Estimated by a model fitted to DFT

[ML-estimated r2SCAN+rVV10] CrO2(100) (P4_2/mnm) deposited on HfS2(0001) (P-3m1) (remark: this method failed a lab check: work of separation): ideal work of separation (W_sep) = 0.4 J m-2